Surrogate-model predictions

At the surrogate HSE06 level, tungsten diffusing interstitially in GaN (gallium nitride) (P6_3mc, hexagonal) (wurtzite, neutral charge state) shows a migration barrier of 1.66 eV. At the ML-predicted r²SCAN level, diffusion of silicon-site tantalum via silicon vacancies in SiC (P6_3mc, hexagonal) (4H, 1+ charge state) shows a migration barrier of 5.55 eV. At the ML-HSE06 level, the nitrogen–nitrogen complex (N_O–N_O) in m-HfO2 (remark: shallow levels aren't counted) shows a (+2/+1) CTL above the VBM of 2.41 eV. At the surrogate r²SCAN level, ruthenium diffusing interstitially in Al2O3 (aluminum oxide) (R-3c, rhombohedral) (corundum, 4+ charge state) shows a migration barrier of 4.46 eV. At the ML-predicted r²SCAN level, diffusion of zirconium-site titanium via zirconium vacancies in ZrO2 (zirconium oxide) (P4_2/nmc, tetragonal) (tetragonal, 4- charge state) shows a migration barrier of 2.88 eV.